Neural-network predictions for materials that may not exist (not first-principles results)

We ran ML-r2SCAN on GaTi$_4$N$_2$ in Cmcm and found that its imaginary dielectric function ε$_2$ (interband only) at 5 eV is 8.5. We ran ML-r2SCAN on ScV$_4$Cu$_3$O$_{12}$ in Im$\bar{3}$ and found that its absolute spin polarisation at the Fermi level is 100 %. When LuKBr$_4$ in P$\bar{3}$m1 is calculated with ML-r2SCAN with spin–orbit coupling, the coefficient α of the SOC-induced valence-band spin splitting is 0.000 eV Å. When GaNi$_2$Y$_2$ in Cmmm is calculated with ML-r2SCAN, the resistivity–mean free path product (ρλ) is 14 ×10⁻¹⁶ Ω m². We ran ML-r2SCAN+rVV10 on Ta$_3$B$_2$ (100) on top of tetrapalladium sulfide (001) and found that its minimum interfacial distance is 2.1 Å. When SbB$_{12}$H$_{12}$ in P31c is calculated with ML-r2SCAN shifted to the HSE06 gap, the refractive index at 589 nm for light polarized along c is 2.0. When La5HfSn3Ge3 in Cmmm is calculated with ML-r2SCAN, the longitudinal speed of sound is 3.9 km s⁻¹. We ran ML-r2SCAN on a neutral Sb vacancy in Mo4Sb3 in Imm2 and found that its change in total supercell magnetisation on introducing a vacancy is 0.00 μ_B.